# Properties predicted by machine learning for known or invented materials

Au in Ni at 550 K by ML-r2SCAN → ΔG_seg (bulk → GB) -0.61 eV
amorphous Fe74Hf26 oxide by ML-r2SCAN+rVV10 (remark: a learned potential made the glass) → elastic modulus 113 GPa
monolayer SnS on TiN(100) by ML-r2SCAN+rVV10 → unrelaxed work of separation W_sep 0.74 J/m^2
In(101) coating on TiAl-terminated Ti3AlN(111) by ML-r2SCAN+rVV10 (remark: this method failed a lab check) → ideal work of separation 2.62 J/m^2
I41/amd BaCu2O2(001) on P-3m1 SnSe2(0001) by ML-r2SCAN+rVV10 with HSE06 band edges → Ev(film) - Ev(substrate) 0.27 eV
interface of Zn0.5625Cd0.4375S with Al0.3125Ga0.6875As0.625P0.25Sb0.125 on a (001) In0.5Al0.5P substrate by ML-HSE06 with spin–orbit coupling (remark: this method failed a lab check) → Ec(second layer) - Ec(first layer) 0.55 eV
Sr3Ti3PbO8 [Pm] by ML-r2SCAN+U → predicted band gap 0.00 eV
amorphous Si36In22Se42 by ML-r2SCAN (remark: a learned potential made the glass) → total dielectric constant (electronic + ionic) 16.2
Sr6CdSn(BO3)6 [R-3] by ML-r2SCAN (remark: without LO-TO splitting) → highest-frequency Γ mode without LO–TO splitting 1338 cm-1
film of LaTaO4(001) on hexagonal MoTe2(0001) by ML-r2SCAN+rVV10 with HSE06 band edges → Ev(film) - Ev(substrate) -1.80 eV
AsPO4 [Pnma] by ML-HSE06+D3 → predicted band gap 6.50 eV
ordered GeTe0.8Se0.2 [Imm2], (100) slab by ML-r2SCAN+rVV10 → surface energy γ 0.34 J/m^2